Estimated by a model fitted to DFT

film of tetragonal CuGaSe2 (110) on monoclinic PbTi3O7 (100) / surrogate r2SCAN+rVV10 / interface separation energy 0.66 J/m2
film of hexagonal WN (10-12) on monoclinic Sr2Ru3O10 (10-1) / surrogate r2SCAN+rVV10 / interface separation energy 4.78 J/m2
film of orthorhombic MgB4 (001) on cubic SrS (100) / surrogate r2SCAN+rVV10 / interface separation energy 0.91 J/m2
film of hexagonal NbN (10-10) on trigonal GeO2 (10-10) / surrogate r2SCAN+rVV10 (remark: this method failed a lab check: work of separation) / interface separation energy 1.9 J/m2